Estimated by a model fitted to DFT

theta-aluminum(III) oxide, Fe dopant on an Al site complexed with a Hf dopant on an Al site by ML-estimated HSE06 (remark: shallow levels aren't counted) → double donor level (2+/+) above E_v 0.29 eV
monoclinic hafnium(IV) oxide [P21/c], Y dopant on a Hf site complexed with Cr at an interstitial site by ML-HSE06 (remark: shallow levels aren't counted) → donor level (+/0) above E_v 3.04 eV
alpha-quartz silicon(IV) oxide, Na dopant on a Si site complexed with a P dopant on a Si site by estimated HSE06 (remark: shallow levels aren't counted) → donor level (+/0) above E_v 1.28 eV
4H-carborundum [P63mc], Ge dopant on a C site complexed with Be at an interstitial site by surrogate HSE06 (remark: shallow levels aren't counted) → transition level (2+/0) above E_v 2.07 eV